These calculated values have been blurred a little, so none is exact

Task: estimate the approximate r2SCAN result for diffusion of interstitial fluorine in bulk 2H-WSe2 (q=-1) (remark: r2SCAN's barrier changed by -0.10 eV from the smaller supercell to the larger, so it may not be converged in the cell's size).
Answer: migration barrier within the (0 0 1) plane 1.86 eV

Q: What does approximate r2SCAN give for diffusion of interstitial zirconium in monoclinic HfO2 (q=+2)?
A: The migration energy (Em) parallel to [1 0 1] is 2.34 eV.

Task: estimate the approximate HSE06 result for diffusion of interstitial argon in zincblende BAs (q=0).
Answer: migration barrier for 3D diffusion 2.33 eV

Q: What does approximate r2SCAN give for diffusion of titanium-site aluminum via titanium vacancies in rutile TiO2 (q=-5) (remark: The guest and the vacancy have formal charges of one sign, so they may repel, and be kept together only by the definition)?
A: The migration barrier for 3D diffusion is 1.87 eV.

Task: estimate the approximate HSE06 result for diffusion of interstitial hydrogen in rhombohedral YOF (q=-1).
Answer: migration barrier for 3D diffusion 1.59 eV

Q: What does approximate r2SCAN give for Mo migration by the interstitial mechanism in GaAs in F-43m (zinc-blende, charge 0) (remark: If the spin changes on the way, to 4 unpaired electrons, the barrier in r2SCAN could be as low as 1.26 eV; If the spin changes on the way, to 4 unpaired electrons, the barrier in HSE06 could be as low as 1.27 eV; If the spin changes on the way, to 2 unpaired electrons, the barrier in r2SCAN in the smaller cell could be as low as 1.69 eV)?
A: The migration barrier for 3D diffusion is 1.5 eV.

Task: estimate the approximate r2SCAN result for C migration by the interstitial mechanism in Pt in Fm-3m (fcc).
Answer: migration barrier for 3D diffusion 1.32 eV

Task: estimate the approximate r2SCAN result for B migration by the interstitial mechanism in YF3 in Pnma (orthorhombic, charge -1, unpaired electrons: 2) (remark: In HSE06 the form with 0 unpaired electrons is 0.13 eV lower, and its own barrier is 1.29 eV).
Answer: migration barrier within the (1 0 0) plane 0.83 eV

Q: What does approximate r2SCAN give for diffusion of interstitial chlorine in zincblende AlAs (q=+1)?
A: The migration barrier for 3D diffusion is 1.06 eV.

Task: estimate the approximate HSE06 result for diffusion of interstitial phosphorus in bixbyite Y2O3 (q=+5) (remark: r2SCAN's barrier changed by -0.50 eV from the smaller supercell to the larger, so it may not be converged in the cell's size).
Answer: migration barrier for 3D diffusion 2.57 eV

Task: estimate the approximate HSE06 result for diffusion of interstitial palladium in 3C-SiC (q=+1, unpaired electrons: 1).
Answer: migration barrier for 3D diffusion 1.19 eV

Task: estimate the approximate r2SCAN result for diffusion of interstitial arsenic in ordered ferroelectric HfZrO4 (q=-1).
Answer: migration energy (Em) parallel to [0 0 1] 0.51 eV

Task: estimate the approximate r2SCAN result for diffusion of interstitial hydrogen in fcc Cu.
Answer: migration barrier for 3D diffusion 0.94 eV

Task: estimate the approximate r2SCAN result for diffusion of interstitial nickel in bulk 2H-WS2 (q=0).
Answer: migration barrier within the (0 0 1) plane 1.41 eV

Task: estimate the approximate r2SCAN result for diffusion of tantalum-site aluminum via tantalum vacancies in bcc Ta.
Answer: migration barrier for 3D diffusion 0.77 eV